Learned estimates of DFT results for materials that may not exist (not first-principles results).

ML-r2SCAN gives the (100) surface of V2ZrO5 [Pnma, no. 62] an ionization potential of 4.1 eV.

ML-r2SCAN predicts that the (11-20) surface of Al8P6S3 [P3m1, no. 156] has an ionization potential of 6.0 eV.

ML-r2SCAN gives the (101) surface of Nb2HfO7 [Pnma, no. 62] an ionization potential of 7.4 eV.

ML-r2SCAN predicts that the (001) surface of WSnFeZnO6 [P2_1, no. 4] has an ionization potential of 4.4 eV.

ML-r²SCAN+U+rVV10 gives the (100) surface of RePdO4 [I-4, no. 82] an ionization potential of 6.9 eV.

ML-r²SCAN+rVV10 predicts that the (110) surface of Ga6Sr4O12S [I-43m, no. 217] has an ionization potential of 4.5 eV.

ML-r2SCAN gives the (0001) surface of KCaAsO4 [P321] an ionization potential of 5.3 eV.

ML-r2SCAN gives the (10-10) surface of W6Bi2RaO15 [R-3, no. 148] an ionization potential of 4.5 eV.

ML-r2SCAN gives the (01-11) surface of Y2O2Se [P-3m1] an ionization potential of 5.0 eV.

ML-r²SCAN+rVV10 predicts that the (101) surface of MgAg2Br4 [I-42m, no. 121] has an ionization potential of 6.7 eV.

ML-r²SCAN+rVV10 predicts that the (001) surface of Sr2Tl3Ag3Te2Se10 [P2] has an ionization potential of 4.7 eV.

ML-r²SCAN+U+rVV10 gives the (001) surface of TiCrF6 [P-1, no. 2] an ionization potential of 6.1 eV.

ML-r2SCAN predicts that the (101) surface of Lu2GeO5 [C2/c] has an ionization potential of 6.7 eV.

ML-r2SCAN predicts that the (010) surface of ZnK2Se2 [Ibam, no. 72] has an ionization potential of 4.0 eV.

ML-r2SCAN gives the (010) surface of Na2CsB6O10Cl [Cm, no. 8] an ionization potential of 6.4 eV.

ML-r2SCAN predicts that the (001) surface of C10H14O2 [P21] has an ionization potential of 5.2 eV.

ML-r²SCAN+rVV10 predicts that the (010) surface of Li2S [Cmcm, no. 63] has an ionization potential of 5.3 eV.

ML-r2SCAN gives the (01-18) surface of InBiSe3 [R-3m, no. 166] an ionization potential of 5.6 eV.

ML-r2SCAN predicts that the (310) surface of NaLa3SiSe3 [I4132] has an ionization potential of 3.6 eV.

ML-r2SCAN predicts that the (110) surface of Er2SnS5 [Imm2] (remark: 4f levels left out) has an ionization potential of 6.5 eV.

ML-r²SCAN+rVV10 gives the (010) surface of BeSrCs2P2 [Pmc2_1, no. 26] an ionization potential of 1.4 eV.

ML-r²SCAN+rVV10 gives the (010) surface of Ca2SrO3 [Immm, no. 71] an ionization potential of 3.9 eV.

ML-r2SCAN predicts that the (131) surface of VHf2O2N3 [Cmcm, no. 63] has an ionization potential of 5.5 eV.

ML-r²SCAN+rVV10 predicts that the (100) surface of TiSiO4 [F-43m] has an ionization potential of 7.8 eV.

ML-r²SCAN+rVV10 gives the (110) surface of BeSiN2 [I-42d, no. 122] an ionization potential of 6.4 eV.

ML-r²SCAN+rVV10 gives the (010) surface of Tl2Te3 [Cc, no. 9] an ionization potential of 4.5 eV.

ML-r²SCAN+rVV10 predicts that the (11-1) surface of Bi2AuAgO4 [P2/m, no. 10] has an ionization potential of 4.5 eV.

ML-r2SCAN predicts that the (001) surface of TaSrRbO4 [P4/nmm, no. 129] has an ionization potential of 3.8 eV.

ML-r2SCAN gives the (110) surface of Mg2Al4Ge5O18 [Cccm] an ionization potential of 7.1 eV.

ML-r²SCAN+rVV10 predicts that the (11-20) surface of AlMg2Te8AsS3 [P6_3mc, no. 186] has an ionization potential of 5.3 eV.

ML-r²SCAN+rVV10 predicts that the (110) surface of C11H24BrNO2 [P-1, no. 2] has an ionization potential of 5.7 eV.

ML-r2SCAN predicts that the (010) surface of SrB2O4 [Pccn, no. 56] has an ionization potential of 6.3 eV.